Approximate values: calculated results with some random noise added.

If approximate r2SCAN meta-GGA is used for C in place of N at the interface of AlN on GaN(0001) (2.85×10¹⁴ per cm²), the resulting ΔE (substituting for N in bulk GaN, relative to the main interface site) is about 0.0 eV.
For the AlN/GaN(0001) heterostructure with an interfacial N atom replaced by Te (2.85×10¹⁴/cm²), the energy at the N site in the second atomic layer of GaN relative to the main interface site at the approximate HSE06 hybrid DFT level of theory is about 0.07 eV.
Applied to GaAs on Ge(001) with Tl incorporated on Ge sites at the interface (1.55×10¹⁴/cm²), approximate HSE06 hybrid DFT gives the energy difference ΔE for Ge-site substitution in the first Ge atomic layer, measured from the main interface site as about 0.0 eV.
The table lists the approximate HSE06 hybrid DFT ΔE (substituting for Ga in bulk Al0.5Ga0.5As, relative to the main interface site) for Mg substituting for Al or Ga at the Al0.5Ga0.5As/GaAs(001) interface (1.56×10¹⁴/cm²) as about 0.04 eV.
As for the Si0.5Ge0.5/Si(001) heterostructure with an interfacial Ge or Si atom replaced by P (1.69×10¹⁴/cm²) (remark: the alloy is an ordered stand-in), the energy at the substitutional site in the second Si atomic layer relative to the main interface site with approximate r2SCAN meta-GGA comes out at about -0.03 eV.
The short answer is that the approximate r2SCAN meta-GGA substitutional impurity energy in the bulk of the silicon, referenced to the principal interfacial site for GaP on Si(001) with Te incorporated on Si sites at the interface (1.69×10¹⁴/cm²) is about 0.22 eV.
In the case of Se in place of Ge or Si at the interface of Si0.5Ge0.5 on Si(110) (1.19×10¹⁴ per cm²) (remark: the alloy is an ordered stand-in), the ΔE (substituting for Ge in bulk Si0.5Ge0.5, relative to the main interface site) from approximate r2SCAN meta-GGA is 0.02 eV.
The approximate HSE06 hybrid DFT value of the ΔE (substituting for P in bulk In0.5Al0.5P, relative to the main interface site) for the In0.5Al0.5P/In0.5Ga0.5P(001) heterostructure with an interfacial P atom replaced by N (1.55×10¹⁴/cm²) is about 0.03 eV.
Approximate r2SCAN meta-GGA ΔE (interface interstitial minus main interface site) for Br as an interstitial at the interface of Si0.5Ge0.5 on Si(111) (1.95×10¹⁴ per cm²) (remark: another sort of site lies lower; the alloy is an ordered stand-in): 0.0 eV.
We report the approximate r2SCAN meta-GGA ΔE (substituting for Ga in bulk GaAs, relative to the main interface site) for Mg substituting for Al or Ga at the Al0.5Ga0.5As/GaAs(001) interface (1.56×10¹⁴/cm²) as about 0.02 eV.
Property: energy at the Si site in the second atomic layer of Si0.5Ge0.5 relative to the main interface site; system: the Si0.5Ge0.5/Si(110) heterostructure with an interfacial Ge or Si atom replaced by Mg (1.19×10¹⁴/cm²) (remark: another sort of site lies lower; the alloy is an ordered stand-in); approximate HSE06 hybrid DFT value: about 0.0 eV.
In approximate r2SCAN meta-GGA, the ΔE (interface interstitial minus main interface site) associated with substitutional N on Ge or Si sites at the Ge/Si(001) interface (1.69×10¹⁴/cm²) (remark: another sort of site lies lower) is -0.28 eV.
Within the approximate HSE06 hybrid DFT approximation, the ΔE (interface interstitial minus main interface site) for interstitial fluorine at the interface of germanium grown on (110)-oriented silicon (1.59×10¹⁴/cm²) takes the value about 0.0 eV.
The approximate HSE06 hybrid DFT functional places the substitutional impurity energy in the bulk of the germanium, referenced to the principal interfacial site for substitutional N on Ge or Si sites at the Ge/Si(110) interface (1.59×10¹⁴/cm²) (remark: another sort of site lies lower) at about 0.58 eV.
The entry for Be in place of Ge or Si at the interface of Ge on Si(111) (1.95×10¹⁴ per cm²) records the approximate r2SCAN meta-GGA energy difference ΔE for Ge-site substitution in the first Ge atomic layer, measured from the main interface site as 0.22 eV.
According to approximate HSE06 hybrid DFT, the substitutional impurity energy in the bulk of the silicon, referenced to the principal interfacial site for the Si0.5Ge0.5/Si(110) heterostructure with an interfacial Ge or Si atom replaced by Te (1.19×10¹⁴/cm²) (remark: the alloy is an ordered stand-in) equals about 0.06 eV.
Applied to the hydrogen interstitial at the interface between In0.5Ga0.5P and the GaAs(001) substrate (1.56×10¹⁴/cm²), approximate HSE06 hybrid DFT gives the ΔE (interface interstitial minus main interface site) as 0.0 eV.
